## tetragonal MgF2 (100)/trigonal Hf2N2S (0001) stack
ML-r2SCAN+rVV10 with HSE06 band edges results
valence offset (film less substrate): -5.48 eV